Estimated by a model fitted to DFT

* C49 ZrSi2(010) on top of rhombohedral KErS2(10-14): estimated r2SCAN+rVV10 (remark: this method failed a lab check: work of separation) interfacial work of separation 1.16 J/m^2
* hexagonal BaAg5(10-10) on top of hexagonal BN(0001): estimated r2SCAN+rVV10 (remark: this method failed a lab check: work of separation) interfacial work of separation 0.47 J/m^2